# ML estimates for real and hypothetical materials (not simulated directly)

A (10-10) slab of lithium calcium arsenide LiCaAs [P-62m] was studied in ML-r2SCAN, where its surface energy equals 0.95 J/m2.

A (100) slab of Ba3Rh4In4 intermetallic [I-43m] was studied in ML-r2SCAN, where its surface energy equals 0.91 J/m2.

The (11-1) surface of Cu6C [C2/c] was studied in ML-RPBE, where its surface energy equals 1.08 J/m2.

a BeMgO6Ti2(111) slab [C2] was studied in ML-r2SCAN, where its surface energy equals 1.06 J/m2.